Surrogate-model predictions

Ca(111) (Fm-3m)/MoO2(100) (P42/mnm) interface / surrogate r2SCAN+rVV10 / work per unit area to separate the interface into two free surfaces: 2.94 J m-2
Pnma Nd2S3(101) on F-43m ZnSe(110) / surrogate r2SCAN+rVV10 / work per unit area to separate the interface into two free surfaces: 0.5 J m-2
TiRe(100) (Pm-3m)/RbLuO2(10-14) (R-3m) interface / surrogate r2SCAN+rVV10 (remark: this method failed a lab check: work of separation) / work per unit area to separate the interface into two free surfaces: 1.25 J m-2
C2/m TiO(201) on Pm-3m CuAu3(110) / surrogate r2SCAN+rVV10 / work per unit area to separate the interface into two free surfaces: 2.68 J m-2
TiS2(0001) (P-3m1)/K3Bi(0001) (P63/mmc) interface / surrogate r2SCAN+rVV10 / work per unit area to separate the interface into two free surfaces: 0.86 J m-2
Pt3Sn(111) on TaN(11−20) (ε-TaN structure) / surrogate r2SCAN+rVV10 (remark: this method has passed no lab check, and failed one on pairs that react) / reversible work per unit area to separate the interface into two free surfaces: 1.46 J m-2
Nb2B3(010) (Cmcm)/ThP(100) (Fm-3m) interface / surrogate r2SCAN+rVV10 / work per unit area to separate the interface into two free surfaces: 2.51 J m-2
VTc(100) (Pm-3m)/K2SnCl6(100) (Fm-3m) interface / surrogate r2SCAN+rVV10 (remark: this method failed a lab check: work of separation) / work per unit area to separate the interface into two free surfaces: 0.73 J m-2
Re(0001) (P63/mmc)/Ba2Bi2O5(100) (P21/c) interface / surrogate r2SCAN+rVV10 (remark: this method failed a lab check: work of separation) / work per unit area to separate the interface into two free surfaces: 1.68 J m-2
ThN(111) (Fm-3m)/ZrTe(10-10) (P-6m2) interface / surrogate r2SCAN+rVV10 / work per unit area to separate the interface into two free surfaces: 1.94 J m-2
Pd(100) (Fm-3m)/V2B3(010) (Cmcm) interface / surrogate r2SCAN+rVV10 / work per unit area to separate the interface into two free surfaces: 4.79 J m-2
Ti2AlC(0001) (P63/mmc)/LaCd(100) (Pm-3m) interface / surrogate r2SCAN+rVV10 / work per unit area to separate the interface into two free surfaces: 2.78 J m-2
IrO2(100) (P42/mnm)/Mg2Si(111) (Fm-3m) interface / surrogate r2SCAN+rVV10 (remark: this method failed a lab check: work of separation) / work per unit area to separate the interface into two free surfaces: 2.31 J m-2
Ag(001) on WSi2(110) (molybdenum disilicide structure) / surrogate r2SCAN+rVV10 (remark: this method has passed no lab check, and failed one on pairs that react) / reversible work per unit area to separate the interface into two free surfaces: 2.28 J m-2
CuAlSe2(101) (I-42d)/SrCN2(11-20) (R-3m) interface / surrogate r2SCAN+rVV10 / work per unit area to separate the interface into two free surfaces: 1.48 J m-2
Hf5Si3(10-11) (P63/mcm)/Au(110) (Fm-3m) interface / surrogate r2SCAN+rVV10 / work per unit area to separate the interface into two free surfaces: 3.76 J m-2
Ho2O2Se(0001) (P-3m1)/BiOBr(001) (P4/nmm) interface / surrogate r2SCAN+rVV10 / work per unit area to separate the interface into two free surfaces: 0.31 J m-2
Ti3AlC(100) (Pm-3m)/Ni3Sn4(001) (C2/m) interface / surrogate r2SCAN+rVV10 / work per unit area to separate the interface into two free surfaces: 3.32 J m-2
TmAu(111) (Pm-3m)/YSi(010) (Cmcm) interface / surrogate r2SCAN+rVV10 / work per unit area to separate the interface into two free surfaces: 2.15 J m-2
B13C2(01-12) (R-3m)/Nb(110) (Im-3m) interface / surrogate r2SCAN+rVV10 / work per unit area to separate the interface into two free surfaces: 5 J m-2
TaB(010) (Cmcm)/Na2HgO2(110) (I4/mmm) interface / surrogate r2SCAN+rVV10 (remark: this method failed a lab check: work of separation) / work per unit area to separate the interface into two free surfaces: 3.99 J m-2
HoHg(110) (Pm-3m)/VTc(110) (Pm-3m) interface / surrogate r2SCAN+rVV10 / work per unit area to separate the interface into two free surfaces: 3.14 J m-2
P63/mmc Ru2B3(10-10) on I4/mmm Pa(110) / surrogate r2SCAN+rVV10 / work per unit area to separate the interface into two free surfaces: 5.13 J m-2
RuO2(101) (P42/mnm)/NbAs(001) (I41md) interface / surrogate r2SCAN+rVV10 / work per unit area to separate the interface into two free surfaces: 4.27 J m-2